Within ML-r²SCAN+rVV10, C3H10N2TeMg (space group Pm) is found to have a cohesion energy calculated with SO coupling of 3.80 eV/atom.
Within ML-r²SCAN, the Pd-Au-Sn compound Pd3AuSn2 (space group P21/c) is found to have a cohesion energy calculated with SO coupling of 4.09 eV/atom.
the Ti-Zn-Bi compound Ti6ZnBi (space group P4/mmm) was studied in ML-r²SCAN, where its cohesion energy calculated with SO coupling equals 3.94 eV/atom.
Within ML-r²SCAN, ZnSnWO6 (space group P-31c) is found to have a cohesion energy calculated with SO coupling of 5.18 eV/atom.
Within ML-r²SCAN, Ag2Sr3S6 (silver strontium sulfide) (space group C2/m) is found to have a cohesion energy calculated with SO coupling of 3.86 eV/atom.
Within ML-r²SCAN+rVV10, CdTeI (space group C2/m) is found to have a cohesion energy calculated with SO coupling of 2.05 eV/atom.
In8Co4Ag2Sn2Pb (space group P3) was studied in ML-r²SCAN, where its cohesion energy calculated with SO coupling equals 2.92 eV/atom.
AlPt6In (space group P4/mmm) was studied in ML-r²SCAN, where its cohesion energy calculated with SO coupling equals 5.14 eV/atom.
Within ML-r²SCAN, the Fe-Ir-Zn compound FeIr2Zn (space group P4/mmm) is found to have a cohesion energy calculated with SO coupling of 4.92 eV/atom.
KMgScTe3 (space group P21/m) was studied in ML-r²SCAN+rVV10, where its cohesion energy calculated with SO coupling equals 3.57 eV/atom.
the Sr-Ni-Sn compound SrNiSn3 (space group P21/c) was studied in ML-r²SCAN, where its cohesion energy calculated with SO coupling equals 3.47 eV/atom.
the Sc-Zr-Bi compound Sc3ZrBi2 (space group R-3) was studied in ML-r²SCAN, where its cohesion energy calculated with SO coupling equals 4.04 eV/atom.
LuPd2F11 (lutetium palladium fluoride) (space group I4/mcm) was studied in ML-r²SCAN, where its cohesion energy calculated with SO coupling equals 3.77 eV/atom.
Mg3Y4Sn (space group R-3m) was studied in ML-r²SCAN, where its cohesion energy calculated with SO coupling equals 3.33 eV/atom.
the Ti-Ni-Pt compound Ti3Ni2Pt (space group Cmmm) was studied in ML-r²SCAN, where its cohesion energy calculated with SO coupling equals 5.27 eV/atom.
Within ML-r²SCAN, Hf3Ti (space group P63/mmc) is found to have a cohesion energy calculated with SO coupling of 5.67 eV/atom.